Estimates from a network trained on simulations (not first-principles results)

Task: estimate the ML-r2SCAN+rVV10 result for C14H15ClP2OPd (P-1).
Answer: effective hole mass 11.7 mₑ

Task: estimate the ML-r2SCAN+rVV10 with HSE06 band edges result for α-Co2Si(100) deposited on B1 MgO(100) (remark: this method failed a lab check).
Answer: Schottky barrier to the conduction band 3.07 eV

Task: estimate the ML-DFT-r2SCAN result for the (001) Nb3 W13 surface (Amm2).
Answer: specific surface energy 3.41 J/m2

Q: What does ML-r2SCAN+U give for F6 Hg1 Zn2 (Pmn2_1)?
A: The estimated energy band gap is 2.49 eV.

Q: What does ML-HSE06 with spin–orbit coupling give for In0.4375Ga0.5625As/InP on a (001) GaAs substrate (remark: this method failed a lab check)?
A: The conduction band offset of InP with respect to In0.4375Ga0.5625As is 0.19 eV.

Task: estimate the ML-DFT-r2SCAN result for Dy1 Ru4 W6 (I-42m).
Answer: compression modulus 263 GPa

Task: estimate the ML-r2SCAN with HSE06 band edges result for Nd on Ge's site in Mg2GeO4 (Imma) (remark: further charges may be stable; 4f levels left out).
Answer: charge-state transition level (-1/0) referenced to the VBM 1.71 eV

Task: estimate the ML-DFT-HSE06 result for Ce1 I4 Sn1 (C2/c).
Answer: estimated energy band gap 1.88 eV

Q: What does ML-r2SCAN+rVV10 give for the (0001) Cd1 In1 Li1 Sc6 Te5 surface (P-3m1)?
A: The specific surface energy is 0.54 J/m2.

Q: What does ML-r2SCAN+rVV10 give for Ca3Sn3I8Cl4 (P4/mcc)?
A: The compression modulus is 17.7 GPa.

Task: estimate the ML-r2SCAN, quasi-harmonic to first order result for Fe4CoRh2 (R-3m).
Answer: direction-averaged linear expansion coefficient αL(300 K) computed with the r2SCAN functional 10.1 ppm/°C

Task: estimate the ML-r2SCAN+rVV10 with HSE06 band edges result for the Nb(100)/1L GaTe contact (remark: this method failed a lab check).
Answer: Schottky barrier to the conduction band 1.19 eV

Task: estimate the ML-r2SCAN+rVV10 result for a film of tetragonal CuGaTe2(103) on tetragonal Ba2SnO4(001) (remark: this method failed a lab check).
Answer: work of separation (WoS) 0.57 J/m2

Task: estimate the ML-r2SCAN+D3 result for amorphous Ge26Si13S61 (remark: a learned potential made the glass).
Answer: estimated bandgap without tail states 2.34 eV

Task: estimate the ML-DFT-r2SCAN result for Ag1 Au1 Ni1 O4 (P-1) (at a temperature of 300 K).
Answer: isotopically pure lattice thermal conductivity 6.6 W/mK

Q: What does ML-r2SCAN+rVV10 give for a film of hexagonal Tc(10-11) on CrSi2-type TaGe2(0001), lattice match 3 (remark: this method failed a lab check)?
A: The work of separation (WoS) is 4.95 J/m2.